Pnma PbCl2(100) on P-62m TaN(10-10) | ML-r²SCAN+rVV10 (remark: this method failed a lab check) | work per unit area to separate the interface into two free surfaces: 1.79 J m-2
AuCrSnSe3 in Fmm2 | ML-r2SCAN | estimated VBM–CBM gap: 0.00 eV
AlCo3B in Pm-3m | ML-r²SCAN+rVV10 | estimated VBM–CBM gap: 0.00 eV
Al5CuSe8 in F-43m | ML-HSE06 | estimated VBM–CBM gap: 1.59 eV
TaNiPd2 in P42/mmc, neutral Ta vacancy, Ta-rich | ML-r2SCAN | E_form: 1.97 eV
I4/mmm Gd2BiO2(001) on Pnma TiSi(110) | ML-r²SCAN+rVV10 (remark: this method failed a lab check) | work per unit area to separate the interface into two free surfaces: 2.25 J m-2
non-crystalline Se-Si (8 at.% Si, balance Se) | ML-r²SCAN+rVV10 (remark: a learned potential made the glass) | density ρ: 3.99 g/cm³
Cu6Ga2Ni21 in Fm-3m | ML-r2SCAN | elastic shear modulus: 83 GPa
Ca4Si3Bi2Cl2O20 in P31m | ML-r2SCAN | elastic shear modulus: 40.0 GPa
RuO2(110) on a Cu2CdSiS4(010) substrate | ML-r²SCAN+rVV10 (remark: this method failed a lab check) | work per unit area to separate the interface into two free surfaces: 0.75 J m-2
non-crystalline Ge-As-Te-Se (31 at.% As, 28 at.% Te and 6 at.% Se, balance Ge) | ML-r²SCAN+D3 (remark: a learned potential made the glass) | ΔE_f: 0.07 eV per atom
Hf2La2O7 in F222 | ML-r2SCAN | formation energy from the elements: -3.81 eV per atom
Al(111) on TaC(110) (rock salt structure) | ML-r²SCAN+rVV10 (remark: this method failed a lab check) | reversible work per unit area to separate the interface into two free surfaces: 3.63 J m-2
SnCoCu6S8 in F-43m | ML-r2SCAN | formation energy from the elements: -0.38 eV per atom
B5H36O5 in P3m1 | ML-r2SCAN | formation energy from the elements: -0.44 eV per atom
amorphous Hf77Pb20Si3 oxide | ML-r²SCAN+rVV10 (remark: a learned potential made the glass) | density ρ: 8.97 g/cm³